- Ag(110)/single-layer WSSe (S side down) contact: ML-r2SCAN+rVV10 with HSE06 band edges (remark: this method failed a lab check) Schottky barrier to the conduction band 0.29 eV
- monolayer ZrSe2 on Td-WTe2: ML-r2SCAN+rVV10 with HSE06 band edges (remark: this method failed a lab check) Schottky barrier to the conduction band 0.22 eV
- NbC(100)/single-layer α-In2Se3 (tetrahedral In down) contact: ML-r2SCAN+rVV10 with HSE06 band edges (remark: this method failed a lab check) Schottky barrier to the conduction band 0.00 eV
- Tl(0001)/single-layer ZrNCl contact: ML-r2SCAN+rVV10 with HSE06 band edges (remark: this method failed a lab check) Schottky barrier to the conduction band 0.10 eV
- monolayer WSi2N4 on ZrC(100): ML-r2SCAN+rVV10 with HSE06 band edges (remark: this method failed a lab check) Schottky barrier to the conduction band 0.73 eV
- Ag(100)/single-layer GaTe contact: ML-r2SCAN+rVV10 with HSE06 band edges (remark: this method failed a lab check) Schottky barrier to the conduction band 0.45 eV
- monolayer GeS on Ti2CCl2: ML-r2SCAN+rVV10 with HSE06 band edges (remark: this method failed a lab check) Schottky barrier to the conduction band 1.59 eV
- ZrSiTe/single-layer ZrS2 contact: ML-r2SCAN+rVV10 with HSE06 band edges (remark: this method failed a lab check) Schottky barrier to the conduction band 0.29 eV
- monolayer BiOI on Ag(111): ML-r2SCAN+rVV10 with HSE06 band edges (remark: this method failed a lab check) Schottky barrier to the conduction band -0.57 eV
- WSi2(110)/single-layer ZrS2 contact: ML-r2SCAN+rVV10 with HSE06 band edges (remark: this method failed a lab check) Schottky barrier to the conduction band 0.38 eV
- Mo(110)/single-layer ZrS2 contact: ML-r2SCAN+rVV10 with HSE06 band edges (remark: this method failed a lab check) Schottky barrier to the conduction band 0.55 eV
- Ca2N/single-layer antimonene contact: ML-r2SCAN+rVV10 with HSE06 band edges (remark: this method failed a lab check) Schottky barrier to the conduction band 0.63 eV
- Cu(100)/single-layer phosphorene contact: ML-r2SCAN+rVV10 with HSE06 band edges (remark: this method failed a lab check) Schottky barrier to the conduction band 0.42 eV
- ZrSiSe/single-layer SnS2 contact: ML-r2SCAN+rVV10 with HSE06 band edges (remark: this method failed a lab check) Schottky barrier to the conduction band 0.28 eV
- Fe(100)/single-layer PdSe2 contact: ML-r2SCAN+rVV10 with HSE06 band edges (remark: this method failed a lab check) Schottky barrier to the conduction band 1.21 eV
- Au(111)/single-layer WSe2 contact: ML-r2SCAN+rVV10 with HSE06 band edges (remark: this method failed a lab check) Schottky barrier to the conduction band 0.93 eV